Surrogate-model predictions for possibly hypothetical materials (not first-principles results)

Y$_2$ScGa$_2$Rh$_2$ in Pnma by ML-r²SCAN -> plasma frequency 2.7 eV
Na4Li2Sn6Se9 in C2/c by ML-r²SCAN -> electronic permittivity 10
BeSiAsP in I2$_1$2$_1$2$_1$, Li$_\text{Be}$ by ML-r2SCAN with HSE06 band edges (remark: further charges may be stable) -> transition level above valence band (+1/0) 0.0 eV
film of Sc$_2$Zr$_2$O$_7$ on SiGe by ML-r2SCAN with hybrid band edges (remark: a learned potential made the glass; this method failed a lab check) -> electron barrier 1.8 eV